junction between In<sub>0.25</sub>Al<sub>0.25</sub>Ga<sub>0.5</sub>As<sub>0.25</sub>Sb<sub>0.75</sub> and In<sub>0.9375</sub>Al<sub>0.0625</sub>As<sub>0.75</sub>P<sub>0.25</sub> grown on InP(001) | ML-HSE06 + spin-orbit coupling | estimated energy gap of In<sub>0.25</sub>Al<sub>0.25</sub>Ga<sub>0.5</sub>As<sub>0.25</sub>Sb<sub>0.75</sub>: 0.78 eV
junction between GaAs<sub>0.5625</sub>Sb<sub>0.4375</sub> and In<sub>0.125</sub>Al<sub>0.6875</sub>Ga<sub>0.1875</sub>As<sub>0.625</sub>Sb<sub>0.375</sub> grown on InP(001) | ML-HSE06 + spin-orbit coupling | estimated energy gap of GaAs<sub>0.5625</sub>Sb<sub>0.4375</sub>: 0.69 eV
Si0.21875Ge0.78125/Si0.1875Ge0.8125 on Si(001) | ML-HSE06 + spin-orbit coupling | estimated energy gap of Si<sub>0.21875</sub>Ge<sub>0.78125</sub>: 0.59 eV
junction between In<sub>0.125</sub>Al<sub>0.8125</sub>Ga<sub>0.0625</sub>As and AlP grown on AlP<sub>0.25</sub>Sb<sub>0.75</sub>(001) | ML-HSE06 + spin-orbit coupling | estimated energy gap of In<sub>0.125</sub>Al<sub>0.8125</sub>Ga<sub>0.0625</sub>As: 1.48 eV
junction between Al<sub>0.6875</sub>Ga<sub>0.3125</sub>As<sub>0.5625</sub>Sb<sub>0.4375</sub> and Cd<sub>0.6875</sub>Mg<sub>0.3125</sub>S<sub>0.75</sub>Te<sub>0.25</sub> grown on InAs(001) | ML-HSE06 + spin-orbit coupling | estimated energy gap of Al<sub>0.6875</sub>Ga<sub>0.3125</sub>As<sub>0.5625</sub>Sb<sub>0.4375</sub>: 1.22 eV
junction between Si<sub>0.65625</sub>Ge<sub>0.34375</sub> and Ge grown on Si<sub>0.03125</sub>Ge<sub>0.96875</sub>(110) | ML-HSE06 + spin-orbit coupling | estimated energy gap of Si<sub>0.65625</sub>Ge<sub>0.34375</sub>: 0.87 eV
junction between AlAs<sub>0.0625</sub>Sb<sub>0.9375</sub> and Zn<sub>0.3125</sub>Mg<sub>0.6875</sub>Te grown on GaSb(001) | ML-HSE06 + spin-orbit coupling | estimated energy gap of AlAs<sub>0.0625</sub>Sb<sub>0.9375</sub>: 1.52 eV
junction between GaP<sub>0.25</sub>Sb<sub>0.75</sub> and In<sub>0.0625</sub>Ga<sub>0.9375</sub>Sb grown on InP(001) | ML-HSE06 + spin-orbit coupling | estimated energy gap of GaP<sub>0.25</sub>Sb<sub>0.75</sub>: 0.83 eV
junction between In<sub>0.3125</sub>Ga<sub>0.6875</sub>N and In<sub>0.0625</sub>Al<sub>0.5</sub>Ga<sub>0.4375</sub>N grown on ZnO(0001) | ML-HSE06 + spin-orbit coupling | estimated energy gap of In<sub>0.3125</sub>Ga<sub>0.6875</sub>N: 2.00 eV
Al0.375Ga0.625As/AlAs0.8125Sb0.1875 on In0.1875Al0.8125As(001) | ML-HSE06 + spin-orbit coupling | estimated energy gap of Al<sub>0.375</sub>Ga<sub>0.625</sub>As: 1.59 eV
junction between GaP<sub>0.375</sub>Sb<sub>0.625</sub> and In<sub>0.1875</sub>Al<sub>0.0625</sub>Ga<sub>0.75</sub>Sb grown on InP(110) | ML-HSE06 + spin-orbit coupling | estimated energy gap of GaP<sub>0.375</sub>Sb<sub>0.625</sub>: 0.87 eV
junction between In<sub>0.125</sub>Al<sub>0.8125</sub>Ga<sub>0.0625</sub>N and Al<sub>0.25</sub>Ga<sub>0.75</sub>N grown on Al<sub>0.625</sub>Ga<sub>0.375</sub>N(0001) | ML-HSE06 + spin-orbit coupling | estimated energy gap of In<sub>0.125</sub>Al<sub>0.8125</sub>Ga<sub>0.0625</sub>N: 4.27 eV
junction between ZnSe<sub>0.6875</sub>Te<sub>0.3125</sub> and AlAs<sub>0.4375</sub>P<sub>0.5625</sub> grown on GaAs(001) | ML-HSE06 + spin-orbit coupling | estimated energy gap of ZnSe<sub>0.6875</sub>Te<sub>0.3125</sub>: 1.81 eV
junction between Hg<sub>0.0625</sub>Zn<sub>0.5</sub>Cd<sub>0.4375</sub>Se and Al<sub>0.3125</sub>Ga<sub>0.6875</sub>As grown on InP(001) | ML-HSE06 + spin-orbit coupling | estimated energy gap of Hg<sub>0.0625</sub>Zn<sub>0.5</sub>Cd<sub>0.4375</sub>Se: 1.58 eV
junction between Si<sub>0.9375</sub>Ge<sub>0.0625</sub> and Si<sub>0.96875</sub>Sn<sub>0.03125</sub> grown on Ge(001) | ML-HSE06 + spin-orbit coupling | estimated energy gap of Si<sub>0.9375</sub>Ge<sub>0.0625</sub>: 0.473 eV
junction between Al<sub>0.6875</sub>Ga<sub>0.3125</sub>Sb and In<sub>0.3125</sub>Al<sub>0.6875</sub>As<sub>0.125</sub>P<sub>0.875</sub> grown on InP(001) | ML-HSE06 + spin-orbit coupling | estimated energy gap of Al<sub>0.6875</sub>Ga<sub>0.3125</sub>Sb: 0.98 eV